Machine-learning estimates, not calculations

Crystal; Symmetry; Case; Theory; Result
4H-SiC; P63mc; single N atom replacing C paired with Zn substituting for Si at nearest-neighbour distance; ML-estimated HSE06; association energy for N_C(+1) + Zn_Si(-2) → N_C–Zn_Si(-1) 1.81 eV
baddeleyite-type HfO2; -; extra, interstitial hydrogen atom next to a Ni_i interstitial; ML-HSE06; complex binding energy for total charge +3 -0.29 eV
monoclinic ZrO2; P21/c; C_Zr substitutional defect and a single I atom replacing O side by side; surrogate HSE06; binding energy (positive if they attract) (C_Zr(+2) + I_O(+3) → C_Zr–I_O(+5)) 2.3 eV
wurtzite GaN; -; F atom at an interstitial site next to a K interstitial; ML-HSE06; binding energy (attraction positive) for F_i(-1) + K_i(+1) → F_i–K_i(0) 0.87 eV
diamond cubic Si; Fd-3m; substitutional Ti on the Si site and the Si interstitial side by side; surrogate HSE06; binding energy (positive if they attract) (Ti_Si(0) + Si_i(0) → Ti_Si–Si_i(0)) 0.81 eV
θ-Al2O3; -; substitutional Li on the Al sublattice beside As in place of one O atom; ML-estimated HSE06; binding energy for E_F pinned at the conduction band's bottom -1.07 eV